Machine-learned estimates follow: all values approximate what the named method would give, and none is a calculation or measurement. Some random noise has been added.

The ML-predicted r2SCAN+rVV10 interfacial work of separation for a layer of Ta(110) on a substrate of ZrO2(101) (tetragonal zirconia structure) with an amount of P equivalent to 0.89 ML sandwiched between them (remark: this method failed a lab check: a work of adhesion's change between two substrates) is 0.8 J/m2.
The predicted relaxed separation energy per unit area for the Pd(001)-on-MoC(10-10) (tungsten carbide structure) interface carrying F at a dose of 5.4e14 cm^-2 (remark: this method has passed no lab check, and failed one on pairs that react), using ML-predicted r2SCAN+rVV10, is 1.9 J/m2.
Applied to an overlayer of Ta(110) on BaO(110) (rock salt structure) with 2.9 Cl atoms per square nanometre at the buried interface (remark: not checked against measurements), ML-predicted DFT-r2SCAN gives the relaxed separation energy per unit area as about 1.4 J/m2.
The entry for ReB2(11-20) (rhenium diboride structure) coated with Ca(001), with 8.9 F atoms per square nanometre at the boundary (remark: this method has passed no lab check, and failed one on pairs that react) records the ML-predicted r2SCAN+rVV10 work of separation (relaxed separated slabs minus the joined interface, per unit area, with the impurity on its preferred side) as 2.70 J/m2.
Our ML-predicted r2SCAN+rVV10 estimate of the interfacial work of separation (both surfaces relaxed, impurity retained by the one that binds it more strongly) for an interface holding O impurities at 5.7e14 cm⁻² between TiAl(101) and NiGe(111) (MnP structure) (remark: this method has passed no lab check, and failed one on pairs that react) is 1.37 J/m2.
What does ML-predicted r2SCAN+rVV10 give for the relaxed separation work of Li(110) on Nb-ended NbB2(0001) (aluminium diboride structure) with 2.4e14 O atoms per square centimetre where the two meet (remark: this method has passed no lab check, and failed one on pairs that react)? about 2.6 J/m2.
For Ir(001)/Pd2Si(10-11) (Fe2P structure) with C at 3/4 monolayer coverage between film and substrate (remark: not checked against measurements), ML-predicted DFT-r2SCAN gives the work of separation (relaxed separated slabs minus the joined interface, per unit area, with the impurity on its preferred side) as 1.6 J/m2.
For Pd2Si(0001) (Fe2P structure) covered first with B at an areal density of 9.7 nm^-2 and then with Bi(0001) (remark: this method has passed no lab check, and failed one on pairs that react), the relaxed work of separation expected from ML-predicted r2SCAN+rVV10 is 0.8 J/m2.
For reference, the ML-predicted DFT-r2SCAN relaxed interfacial work of separation for the Pb(001)/Sn-ended Zr2SnC(0001) (211 MAX structure) junction incorporating an amount of B equivalent to 1.27 ML (remark: not checked against measurements) is 0.6 J/m2.
Method: ML-predicted DFT-r2SCAN; property: relaxed separation work (lower of the values for leaving the impurity on the film or on the substrate); structure: Sn(100)/SiC(11-20) (4H structure) with 8.4 atoms/nm² of F between film and substrate (remark: not checked against measurements); value: about 1.21 J/m2.
Property: work of separation after relaxation; system: TiAl(101) on La2SiO5(-101) (X1 oxyorthosilicate structure) with 8.3 C atoms per square nanometre trapped beneath the film (remark: this method failed a lab check: a work of adhesion's change between two substrates); ML-predicted r2SCAN+rVV10 value: 1.3 J/m2.
ML-predicted r2SCAN+rVV10 work of separation for BaO-ended BaTiO3(001) (cubic perovskite structure) covered first with Mg at 0.56 monolayer coverage and then with Mo(110) (remark: this method failed a lab check: a work of adhesion's change between two substrates): about 1.17 J/m2.
Going by ML-predicted r2SCAN+rVV10, the impurity-modified work of separation for Pd(111)/Si3N4(10-10) (β-silicon nitride structure) with an amount of F equivalent to 3/4 ML between film and substrate (remark: this method failed its lab check) should be about 1.1 J/m2.
The entry for Ag(001) on MgF2(110) (rutile structure) with C at 0.33 monolayer coverage between them (remark: this method failed a lab check: a work of adhesion's change between two substrates) records the ML-predicted r2SCAN+rVV10 interfacial work of separation (both surfaces relaxed, impurity retained by the one that binds it more strongly) as 0.5 J/m2.
